Estimates, from a fitted model

# ML-estimated band gap [eV]; ML-estimated thermal conductivity κ [W/mK]
Ba2ScInTe5 = 1.2 0.69
Cs2LiYI6 = 4.1 0.44
La1.92BaNd0.08ZnO5 = 4.7 1.7
Mg2GeTe2Se2 = 1.4 1.3
GaSb0.81Bi0.19 = 0.33 6.4
SrAl4Se7 = 3.5 0.9
Cs1.92Rb0.08PtBr6 = 1.8 0.56
K0.06Cs0.94F = 9.6 0.69
K6Ag3Sn3SI19 = 1.4 0.31
Cd12Si17(Fe4O29)2 = 2.9 4.2
CsZnAsS3 (space group #14) = 2.7 0.76
Be0.4Cd2.6As2 = 0.41 1.8
In0.53Ga0.47Bi0.03P0.97 = 1.7 10
B2MgMnS6 = 2.9 2.7
Ag2PtS3 = 0.9 1.0
Rb2.85Ag0.15CoO2 = 1.5 0.9